{"compound": "Al7Fe7Si8O32", "space_group": "Cm", "method": "ML-DFT-HSE06", "estimated Eg [eV]": 1.83}
{"compound": "orthorhombic MgFrH3", "space_group": "Pmmn", "method": "ML-DFT-HSE06", "estimated Eg [eV]": 3.83}
{"compound": "monoclinic Sr3Rb2I8", "space_group": "C2/m", "method": "ML-GW (G0W0 from r2SCAN)", "estimated Eg [eV]": 6.55}
{"compound": "monoclinic IrInCu2O6", "space_group": "C2/c", "method": "ML-DFT-HSE06", "estimated Eg [eV]": 0.95}
{"compound": "monoclinic Te2H10Cr2Sr2Se7", "space_group": "C2/c", "method": "ML-DFT-HSE06", "estimated Eg [eV]": 1.51}
{"compound": "triclinic MoVAgTeO8", "space_group": "P-1", "method": "ML-DFT-HSE06", "estimated Eg [eV]": 3.13}
{"compound": "monoclinic CsLuSeO3Cl2", "space_group": "P21/c", "method": "ML-DFT-HSE06", "estimated Eg [eV]": 6.09}
{"compound": "BaNb2MoO6", "space_group": "Cmcm", "method": "ML-G0W0 from HSE06 with spin-orbit coupling", "estimated Eg [eV]": 2.25}
{"compound": "monoclinic CrCoGd2O6", "space_group": "C2/m", "method": "ML-DFT-HSE06", "estimated Eg [eV]": 3.03}
{"compound": "orthorhombic potassium pentafluoromanganate(III) (K2MnF5)", "space_group": "Immm", "method": "ML-DFT-HSE06", "estimated Eg [eV]": 4.10}
{"compound": "monoclinic RhInAg2O4", "space_group": "P2/m", "method": "ML-DFT-HSE06", "estimated Eg [eV]": 1.78}
{"compound": "tetragonal K8SiTe5Br2", "space_group": "I4/mmm", "method": "ML-DFT-HSE06", "estimated Eg [eV]": 2.22}
{"compound": "monoclinic Ac2O6S", "space_group": "C2/c", "method": "ML-HSE06 with spin-orbit coupling", "estimated Eg [eV]": 6.51}
{"compound": "BeW6O12", "space_group": "R-3", "method": "ML-G0W0 with spin-orbit coupling", "estimated Eg [eV]": 2.87}
{"compound": "K3TlBi3AuS8", "space_group": "Cc", "method": "ML-GW (G0W0 from r2SCAN)", "estimated Eg [eV]": 2.10}
{"compound": "orthorhombic Ag2SbBS4", "space_group": "Pmn21", "method": "ML-DFT-HSE06", "estimated Eg [eV]": 1.89}